Estimated by a model fitted to DFT

With ML-predicted DFT (r2SCAN), we obtain for the ruthenium–vacancy pair moving on the carbon sublattice in C [#227] (diamond-cubic, q = -2) a migration barrier of 7.93 eV.

Calculations on the (Bi(C) + As(Si)) complex in 4H-SiC [#186] with ML-hybrid DFT (HSE06) (remark: shallow levels aren't counted) yield an E_CBM - E(+2/0) of 1.18 eV.

With surrogate hybrid DFT (HSE06), we obtain for the (Sb(Ti) + In(Ti)) complex in rutile (TiO2) a pair binding energy (Fermi energy at mid-gap, energy cost of separating the pair) of 0.03 eV.

With ML-hybrid DFT (HSE06), we obtain for the (Be(In) + Be(In)) complex in bixbyite In2O3 a pair binding energy (neutral defects, energy cost of separating the pair) of 0.96 eV.

With estimated DFT (r2SCAN), we obtain for the hydrogen–vacancy pair moving on the tantalum sublattice in N1 Ta1 [#187] (WC-type) a migration barrier of 2.91 eV.

Calculations on the (Na(Sn) + Lu(Sn)) complex in α-SnO [#129] with surrogate hybrid DFT (HSE06) (remark: shallow levels aren't counted) yield an E(0/-1) - E_VBM of 0.15 eV.

Calculations on the (Y(Ga) + Si(Ga)) complex in wurtzite GaN [#186] with ML-predicted hybrid DFT (HSE06) yield a pair binding energy (Fermi energy at the valence band edge, energy cost of separating the pair) of 0.14 eV.

Calculations on the (C(i) + Cd(B)) complex in hexagonal BN with ML-estimated hybrid DFT (HSE06) yield a pair binding energy (Cd(B)^{×} + C(i)^{•} → (Cd(B)–C(i))^{•}, energy cost of separating the pair) of 2.66 eV.

With ML-predicted hybrid DFT (HSE06), we obtain for the (Ni(i) + Ta(Hf)) complex in monoclinic HfO2 [#14] a pair binding energy (Fermi level at the host's own trapped hole's level, energy cost of separating the pair) of -1.33 eV.

With ML-hybrid DFT (HSE06), we obtain for the (Si(i) + Cr(Ge)) complex in zinc-blende SiGe (ordered alloy) a pair binding energy (Cr(Ge)^{×} + Si(i)^{×} → (Cr(Ge)–Si(i))^{×}, energy cost of separating the pair) of 1.11 eV.

Calculations on a vanadium interstitial neighboring a carbon interstitial in zinc-blende GaAs with ML-estimated hybrid DFT (HSE06) (remark: shallow levels aren't counted) yield an E(+2/+1) - E_VBM of 0.02 eV.

Calculations on the (Fe(i) + Be(Al)) complex in 2H-AlN with ML-estimated hybrid DFT (HSE06) (remark: shallow levels aren't counted) yield an E_CBM - E(+3/+2) of 5.56 eV.

Calculations on the (Ni(i) + Re(B)) complex in c-BAs with surrogate hybrid DFT (HSE06) (remark: shallow levels aren't counted) yield an E(+2/+1) - E_VBM of 0.4 eV.

With ML-estimated hybrid DFT (HSE06), we obtain for the (Cu(i) + La(Hf)) complex in Hf1 O4 Zr1 [#7] (ordered alloy) (remark: shallow levels aren't counted) an E(-2/-3) - E_VBM of 5.56 eV.

Calculations on the (Li(Cu) + La(Cu)) complex in Cu2 O1 [#224] with estimated hybrid DFT (HSE06) (remark: shallow levels aren't counted) yield an E_CBM - E(+2/+1) of 0.68 eV.

Calculations on the (Fe(i) + Ga(W)) complex in tungstenite (WS2) [#194] with ML-hybrid DFT (HSE06) yield a pair binding energy (Ga(W)′′ + Fe(i)^{•} → (Ga(W)–Fe(i))′, energy cost of separating the pair) of 2.24 eV.